Machine-learning estimates for possibly hypothetical materials (not calculations):

[ML-r2SCAN with HSE06's shift] amorphous 65.3Ta₂O₅–34.7ZnO (mol%) (remark: a learned potential made the glass; this method failed a lab check): predicted Tauc gap = 4.70 eV
[ML-DFT-r2SCAN] Ta15Cr4W5 [Pnc2], (010) surface: surface energy per unit area = 2.88 J/m²